# Neural-network predictions for possibly hypothetical materials (not first-principles results)

ML-HSE run on Zn2GeO4 (space group #122), (001) slab, from the bulk band edges finished: valence band maximum below the vacuum level = 8.5 eV